Neural-network predictions for known or invented materials.

amorphous SiO<sub>2</sub>/HfO<sub>2</sub> stack with an oxide layer whose cations are 50% dysprosium and 50% vanadium by ML-DFT (r2SCAN) (remark: a learned potential made the glass; this method failed a lab check; the HfO2 is largely crystalline) => threshold voltage shift -0.22 V
amorphous SiO<sub>2</sub>/HfO<sub>2</sub> stack with an oxide layer whose cations are 75% aluminum and 25% tin by ML-DFT (r2SCAN) (remark: a learned potential made the glass; this method failed a lab check; the HfO2 is largely crystalline) => threshold voltage shift 0.09 V
amorphous SiO<sub>2</sub>/HfO<sub>2</sub> stack with an oxide layer whose cations are 50% silver and 50% cerium at a combined areal density of 3.6×10¹⁴ cm⁻² by ML-DFT (r2SCAN) (remark: a learned potential made the glass; this method failed a lab check; the HfO2 is largely crystalline) => threshold voltage shift -0.67 V
amorphous SiO<sub>2</sub>/HfO<sub>2</sub> stack with an oxide layer whose cations are 50% barium and 50% rubidium at a combined areal density of 3.6×10¹⁴ cm⁻² by ML-DFT (r2SCAN) (remark: a learned potential made the glass; this method failed a lab check; the HfO2 is largely crystalline) => threshold voltage shift -1.80 V
amorphous SiO<sub>2</sub>/HfO<sub>2</sub> stack with an oxide layer whose cations are 75% ytterbium and 25% neodymium by ML-DFT (r2SCAN) (remark: a learned potential made the glass; this method failed a lab check; the HfO2 is largely crystalline) => threshold voltage shift -0.35 V
amorphous SiO2/HfO2 with an oxide layer of 50% V and 50% Y by ML-DFT (r2SCAN) (remark: a learned potential made the glass; this method failed a lab check; the HfO2 is largely crystalline) => threshold voltage shift -0.24 V
amorphous SiO<sub>2</sub>/HfO<sub>2</sub> stack with an oxide layer whose cations are 75% lutetium and 25% molybdenum by ML-DFT (r2SCAN) (remark: a learned potential made the glass; this method failed a lab check; the HfO2 is largely crystalline) => threshold voltage shift -0.15 V
amorphous SiO<sub>2</sub>/HfO<sub>2</sub> stack with an oxide layer whose cations are 75% actinium and 25% promethium by ML-DFT (r2SCAN) (remark: a learned potential made the glass; this method failed a lab check; the HfO2 is largely crystalline) => threshold voltage shift -0.59 V
amorphous SiO<sub>2</sub>/HfO<sub>2</sub> stack with an oxide layer whose cations are 75% gallium and 25% mercury by ML-DFT (r2SCAN) (remark: a learned potential made the glass; this method failed a lab check; the HfO2 is largely crystalline) => threshold voltage shift -0.29 V
amorphous SiO<sub>2</sub>/HfO<sub>2</sub> stack with an oxide layer whose cations are 75% scandium and 25% lanthanum by ML-DFT (r2SCAN) (remark: a learned potential made the glass; this method failed a lab check; the HfO2 is largely crystalline) => threshold voltage shift -0.28 V
amorphous SiO<sub>2</sub>/HfO<sub>2</sub> stack with an oxide layer whose cations are 75% terbium and 25% boron by ML-DFT (r2SCAN) (remark: a learned potential made the glass; this method failed a lab check; the HfO2 is largely crystalline) => threshold voltage shift -0.33 V
amorphous SiO<sub>2</sub>/HfO<sub>2</sub> stack with an oxide layer whose cations are 50% actinium and 50% yttrium by ML-DFT (r2SCAN) (remark: a learned potential made the glass; this method failed a lab check; the HfO2 is largely crystalline) => threshold voltage shift -0.52 V
amorphous SiO2/HfO2 with an oxide layer of 50% Rb and 50% Tb by ML-DFT (r2SCAN) (remark: a learned potential made the glass; this method failed a lab check; the HfO2 is largely crystalline) => threshold voltage shift -1.21 V
amorphous SiO<sub>2</sub>/HfO<sub>2</sub> stack with an oxide layer whose cations are 75% terbium and 25% beryllium by ML-DFT (r2SCAN) (remark: a learned potential made the glass; this method failed a lab check; the HfO2 is largely crystalline) => threshold voltage shift -0.33 V
a-SiO<sub>2</sub>/indium oxide/a-HfO<sub>2</sub> heterostructure with an interlayer cation sheet density of 3.6×10¹⁴ cm⁻² by ML-DFT (r2SCAN) (remark: a learned potential made the glass; this method failed a lab check; the HfO2 is largely crystalline) => threshold voltage shift -0.17 V
a-SiO<sub>2</sub>/zirconium oxide/a-HfO<sub>2</sub> heterostructure with an interlayer cation sheet density of 10.9×10¹⁴ cm⁻² by ML-DFT (r2SCAN) (remark: a learned potential made the glass; this method failed a lab check; the HfO2 is largely crystalline) => threshold voltage shift -0.09 V
amorphous SiO2/HfO2 with an oxide layer of 50% La and 50% Tb by ML-DFT (r2SCAN) (remark: a learned potential made the glass; this method failed a lab check; the HfO2 is largely crystalline) => threshold voltage shift -0.54 V
a-SiO<sub>2</sub>/a-HfO<sub>2</sub> interface with SnO_x interlayer by ML-DFT (r2SCAN) (remark: a learned potential made the glass; this method failed a lab check; the HfO2 is largely crystalline) => threshold voltage shift -0.02 V
amorphous SiO<sub>2</sub>/HfO<sub>2</sub> stack with an oxide layer whose cations are 75% boron and 25% aluminum by ML-DFT (r2SCAN) (remark: a learned potential made the glass; this method failed a lab check; the HfO2 is largely crystalline) => threshold voltage shift -0.11 V
amorphous SiO<sub>2</sub>/HfO<sub>2</sub> stack with an oxide layer whose cations are 75% dysprosium and 25% molybdenum by ML-DFT (r2SCAN) (remark: a learned potential made the glass; this method failed a lab check; the HfO2 is largely crystalline) => threshold voltage shift -0.29 V
amorphous SiO<sub>2</sub>/HfO<sub>2</sub> stack with an oxide layer whose cations are 75% sodium and 25% tantalum by ML-DFT (r2SCAN) (remark: a learned potential made the glass; this method failed a lab check; the HfO2 is largely crystalline) => threshold voltage shift -1.33 V
amorphous SiO2/HfO2 with an oxide layer of 75% Al and 25% Pb by ML-DFT (r2SCAN) (remark: a learned potential made the glass; this method failed a lab check; the HfO2 is largely crystalline) => threshold voltage shift -0.21 V
a-SiO<sub>2</sub>/niobium oxide/a-HfO<sub>2</sub> heterostructure with an interlayer cation sheet density of 3.6×10¹⁴ cm⁻² by ML-DFT (r2SCAN) (remark: a learned potential made the glass; this method failed a lab check; the HfO2 is largely crystalline) => threshold voltage shift -0.24 V
amorphous SiO<sub>2</sub>/HfO<sub>2</sub> stack with an oxide layer whose cations are 75% gadolinium and 25% lanthanum by ML-DFT (r2SCAN) (remark: a learned potential made the glass; this method failed a lab check; the HfO2 is largely crystalline) => threshold voltage shift -0.51 V
amorphous SiO<sub>2</sub>/HfO<sub>2</sub> stack with an oxide layer whose cations are 50% cesium and 50% tellurium by ML-DFT (r2SCAN) (remark: a learned potential made the glass; this method failed a lab check; the HfO2 is largely crystalline) => threshold voltage shift -1.50 V
amorphous SiO2/HfO2 with an oxide layer of 50% P and 50% Ti by ML-DFT (r2SCAN) (remark: a learned potential made the glass; this method failed a lab check; the HfO2 is largely crystalline) => threshold voltage shift -0.31 V
amorphous SiO<sub>2</sub>/HfO<sub>2</sub> stack with an oxide layer whose cations are 50% magnesium and 50% zirconium at a combined areal density of 10.9×10¹⁴ cm⁻² by ML-DFT (r2SCAN) (remark: a learned potential made the glass; this method failed a lab check; the HfO2 is largely crystalline) => threshold voltage shift -0.19 V
amorphous SiO<sub>2</sub>/HfO<sub>2</sub> stack with an oxide layer whose cations are 50% vanadium and 50% polonium by ML-DFT (r2SCAN) (remark: a learned potential made the glass; this method failed a lab check; the HfO2 is largely crystalline) => threshold voltage shift -0.77 V
amorphous SiO<sub>2</sub>/HfO<sub>2</sub> stack with an oxide layer whose cations are 75% actinium and 25% scandium by ML-DFT (r2SCAN) (remark: a learned potential made the glass; this method failed a lab check; the HfO2 is largely crystalline) => threshold voltage shift -0.52 V
amorphous SiO<sub>2</sub>/HfO<sub>2</sub> stack with an oxide layer whose cations are 50% protactinium and 50% yttrium by ML-DFT (r2SCAN) (remark: a learned potential made the glass; this method failed a lab check; the HfO2 is largely crystalline) => threshold voltage shift -0.20 V
amorphous SiO<sub>2</sub>/HfO<sub>2</sub> stack with an oxide layer whose cations are 50% dysprosium and 50% gadolinium by ML-DFT (r2SCAN) (remark: a learned potential made the glass; this method failed a lab check; the HfO2 is largely crystalline) => threshold voltage shift -0.42 V
amorphous SiO<sub>2</sub>/HfO<sub>2</sub> stack with an oxide layer whose cations are 75% thorium and 25% gadolinium by ML-DFT (r2SCAN) (remark: a learned potential made the glass; this method failed a lab check; the HfO2 is largely crystalline) => threshold voltage shift -0.40 V